Approximate values from a learned model for materials that may not exist (not first-principles results)

We ran ML-r²SCAN+rVV10 on Cl6GeRbSc [P312, No. 149] and found that its electron effective mass in the ab plane is 23.1 mₑ. We ran ML-r2SCAN meta-GGA on Sc$_2$TeO$_6$ (scandium tellurate) [P4$_2$/mnm] and found that its electron effective mass in the ab plane is 1.22 mₑ. When KMg$_2$AcF$_8$ [I$\bar{4}$m2] is calculated with ML-r2SCAN meta-GGA, the electron effective mass in the ab plane is 0.54 mₑ. When NaMoPO6 [P-31c] is calculated with ML-r2SCAN meta-GGA, the electron effective mass in the ab plane is 0.92 mₑ. When Cs3K2Ba2AlAs6 [P312] is calculated with ML-r²SCAN+rVV10, the electron effective mass in the ab plane is 1.70 mₑ. When Na$_5$ErCr$_4$O$_{16}$ [I4$_1$/a] is calculated with ML-r2SCAN meta-GGA, the electron effective mass in the ab plane is 4.6 mₑ. When Fr$_2$SnAs$_2$O$_6$ [P$\bar{3}$m1] is calculated with ML-r²SCAN+rVV10, the electron effective mass in the ab plane is 0.39 mₑ. We ran ML-r2SCAN meta-GGA on LiYSe2 [R-3m] and found that its electron effective mass in the ab plane is 0.39 mₑ. We ran ML-r²SCAN+rVV10 on RbCu2VSe4 [P-42m] and found that its electron effective mass in the ab plane is 2.38 mₑ. When Na$_3$As$_3$PRu$_3$F$_7$ [P4$_2$/mnm] is calculated with ML-r2SCAN meta-GGA, the electron effective mass in the ab plane is 1.24 mₑ. When GeNb(PO4)3 [R3c] is calculated with ML-r2SCAN meta-GGA, the electron effective mass in the ab plane is 4.4 mₑ. We ran ML-r2SCAN meta-GGA on KCe$_5$S$_8$ [I$\bar{4}$] and found that its electron effective mass in the ab plane is 16.0 mₑ. When AgK2InCl6 [P-3m1] is calculated with ML-r²SCAN+rVV10, the electron effective mass in the ab plane is 0.49 mₑ. When SrLaAsS [R3m] is calculated with ML-r²SCAN+rVV10, the electron effective mass in the ab plane is 0.37 mₑ. We ran ML-r2SCAN meta-GGA on Ce$_2$H$_4$S [R$\bar{3}$m] and found that its electron effective mass in the ab plane is 5.0 mₑ. When AgCd$_2$AlTe$_4$ [I$\bar{4}$2m] is calculated with ML-r²SCAN+rVV10, the electron effective mass in the ab plane is 0.127 mₑ. When Na$_9$LaW$_9$S$_{15}$ [R$\bar{3}$] is calculated with ML-r2SCAN meta-GGA, the electron effective mass in the ab plane is 3.2 mₑ. When La$_{18}$Al$_5$In$_5$Se$_{42}$ [P3] is calculated with ML-r2SCAN meta-GGA, the electron effective mass in the ab plane is 3.3 mₑ. We ran ML-r2SCAN meta-GGA on RaNb$_2$O$_3$(AsO$_4$)$_2$ [R$\bar{3}$m] and found that its electron effective mass in the ab plane is 0.59 mₑ. We ran ML-r2SCAN meta-GGA on LaInWO6 [P-31c] and found that its electron effective mass in the ab plane is 0.86 mₑ. When RbCr$_3$Se$_3$ [P6$_3$/m] is calculated with ML-r2SCAN meta-GGA, the electron effective mass in the ab plane is 5.2 mₑ. We ran ML-r2SCAN meta-GGA on SrZnAsH [P3m1] and found that its electron effective mass in the ab plane is 0.159 mₑ. We ran ML-r2SCAN meta-GGA on Cs$_3$RbTe$_2$S$_8$ [P$\bar{3}$m1] and found that its electron effective mass in the ab plane is 0.84 mₑ. We ran ML-r2SCAN meta-GGA on NASICON-type LTP and found that its electron effective mass in the ab plane is 13.3 mₑ.